{"formula": "crystalline Nb3WC4 on amorphous HfSiO4 with 4.5 O/nm² between them", "xc": "ML-r2SCAN", "remark": "a learned potential made the glass", "unrelaxed work of separation [J/m²]": 1.62}
{"formula": "Zr2Pt3Al3", "sg": "R32", "xc": "ML-r2SCAN", "plasma frequency [eV]": 2.70}
{"formula": "cobalt rhodite", "sg": "P2_1/m, no. 11", "xc": "ML-r2SCAN+U and HSE06", "static permittivity": 12.3}
{"formula": "TiVZnGa2BiO10", "sg": "P-1, no. 2", "xc": "ML-r2SCAN", "mean electron mass [electron masses]": 4.6}